Values estimated by a neural network for materials that may not exist (not first-principles results):

[ML-r2SCAN, from the Fermi surface] Na2GaAs in Cmcm, #63: average Drude plasma frequency = 1.17 eV
[ML-DFT-PBEsol] LaNiAu in Cmcm, #63: estimated E_gap = 0.00 eV
[ML-RPBE] ScMoO2 in P2/c, #13, (11-1) slab: hydrogen adsorption energy calculated with the RPBE functional = -0.33 eV
[ML-r2SCAN+rVV10] C7H6BrN5 in P-1: effective hole mass = 7.0 mₑ
[ML-r2SCAN on a learned potential's paths] Ba5B18 in P4/mmm, B migration by the vacancy mechanism, path: the easiest: activation energy for migration = 1.86 eV
[ML-r2SCAN+rVV10] monolayer GeSe on Sb(0001): unrelaxed W_sep = 0.36 J/m2
[ML-DFT (r2SCAN)] a-SiO2/a-HfO2 heterostructure with a ternary oxide interlayer of 50 cation% Sn and 50 cation% Nb at a cation sheet density of 10.9×10¹⁴ cm⁻² (remark: a learned potential made the glass; this method failed a lab check; the HfO2 is largely crystalline): ΔVt = -0.166 V
[ML-r2SCAN with HSE06 band edges] ErZn12/Si (111) (remark: this method failed a lab check; 4f levels left out): electron injection barrier = 0.47 eV